A fitted model's guesses for known or invented materials (not calculations):

Crystal  Space group  Method  Remark  Lower limit of lattice thermal conductivity [W/m·K]
rhombohedral DyRbS2  No. 166  ML-r2SCAN+rVV10  -  0.579
monoclinic Sn9Y4SrSb6N5  No. 6  ML-r2SCAN+rVV10  probably metallic, and in good metals electrons carry most of the heat  0.515
TiCuMg  Cmcm  ML-r²SCAN  probably metallic, and in good metals electrons carry most of the heat  1.04
Mn2W2Co5  P-1  ML-r²SCAN  probably metallic, and in good metals electrons carry most of the heat  1.13
cubic Ga2Ta3N  No. 213  ML-r²SCAN  probably metallic, and in good metals electrons carry most of the heat  1.06
hexagonal IrZn3Al5La5  No. 187  ML-r²SCAN  probably metallic, and in good metals electrons carry most of the heat  0.580
tetragonal Pd6CrV  No. 123  ML-r²SCAN  probably metallic, and in good metals electrons carry most of the heat  0.94
tetragonal Au2AgGeP4  No. 121  ML-r2SCAN+rVV10  probably metallic, and in good metals electrons carry most of the heat  0.572